{"formula": "Be20GeSe21", "sg": "C2/m", "case": "(100) surface", "xc": "ML-r2SCAN", "surface energy [J/m2]": 0.37}
{"formula": "monoclinic CuF2MoO3", "sg": "P2_1/m, no. 11", "case": "(001) slab, from the bulk band edges", "xc": "ML-HSE06", "ionization energy [eV]": 9.63}
{"formula": "CsTh2As2P", "sg": "P-3m1", "case": "temperature: 300", "xc": "ML-r2SCAN+rVV10", "mean lattice thermal conductivity with one isotope of each element at 300 K by the Boltzmann equation in r2SCAN [W/(m K)]": 3.6}
{"formula": "orthorhombic CrCuInMnV12", "sg": "Amm2, no. 38", "xc": "ML-r2SCAN", "predicted band gap [eV]": 0.00}
{"formula": "CdTe0.0625Se0.9375–GaSb0.3125As0.6875 heterointerface, pseudomorphic on InAs(110)", "xc": "ML-HSE06+SOC", "remark": "this method failed a lab check", "electron barrier from the first layer into the second [eV]": -0.12}
{"formula": "orthorhombic terbium tantalate", "sg": "Pnna, no. 52", "case": "point defect Fe_Ta", "xc": "ML-r2SCAN with HSE06 band edges", "remark": "further charges may be stable; 4f levels left out", "transition level above valence band (+1/0) [eV]": 1.06}
{"formula": "Ni(001) on LiCl(001) (rock salt structure)", "xc": "ML-r2SCAN+rVV10 with HSE06 band edges", "electron barrier [eV]": 3.56}
{"formula": "rhombohedral La2MnO6Zr", "sg": "R3, no. 146", "xc": "ML-r2SCAN", "bulk modulus [GPa]": 135}
{"formula": "PbTiO3–CaGe0.5Zr0.5O3 heterointerface, pseudomorphic on SrHf0.25Ti0.75O3(001)", "xc": "an ML model of a dielectric-dependent hybrid+SOC", "remark": "this method failed a lab check", "hole barrier from the first layer into the second [eV]": 1.64}
{"formula": "crystalline CuTa/amorphous HfO2 interface", "xc": "ML-r2SCAN", "remark": "a learned potential made the glass", "unrelaxed work of separation [J/m²]": 3.20}
{"formula": "orthorhombic Bi4CCl8K4O12Si3", "sg": "Amm2, no. 38", "case": "(102) slab", "xc": "ML-r2SCAN", "ionization energy [eV]": 6.00}
{"formula": "amorphous Co84Sc16", "xc": "ML-r2SCAN", "remark": "a learned potential made the glass", "density [g/cm³]": 7.51}